# A fitted model's guesses for materials that may not exist

Au16Ir3Ag8Al6(130) surface (Cmcm) by ML-DFT-r2SCAN => E_vac − EF 4.72 eV
WVNbTi(110) surface (F-43m) by ML-DFT-r2SCAN => E_vac − EF 4.52 eV
AuLaSe(101) surface (P4/nmm) by ML-r²SCAN+rVV10 => E_vac − EF 4.13 eV
Sn2Nb(10-11) surface (P6222) by ML-DFT-PBEsol => E_vac − EF 4.37 eV